Estimates, from a fitted model

# ML-estimated lattice constant a [Angstrom]; ML-estimated bulk modulus K [GPa]; ML-estimated tensile modulus [GPa]; ML-estimated thermal conductivity [W/(m K)]
Cs0.97Rb0.03Cl [Fm-3m], 7.2, 17, 20, 0.83
Pr4Y2As5 [P-3m1], 5.02, 76, 110, 8.6
CoCeAsO [P4/nmm], 3.97, 100, 130, 3.79
SiP3PtO11 [R-3c], 8.3, 53, 110, 4.21
La0.98Ce0.02Mn0.93Sb2 [P4/nmm], 4.40, 58, 80, 7.6
CrZn3O6 [Pa-3], 7.9, 90, 80, 2.66
Gd2As [I4/mmm], 4.29, 65, 90, 4.99
Ti0.92Al0.08 [P6_3/mmc], 6.26, 100, 130, 9.0